Surrogate-model predictions

surrogate r2SCAN+rVV10 predicts that trigonal TiTe2(0001) deposited on antifluorite Na2O(111) (remark: this method failed a lab check: work of separation) has an ideal work of separation (W_sep) of 0.4 J/m2.

surrogate r2SCAN+rVV10 gives P63/mmc TaS2(0001) on I-42d CuGaSe2(103) (remark: this method failed a lab check: work of separation) an ideal work of separation (W_sep) of 0.4 J/m2.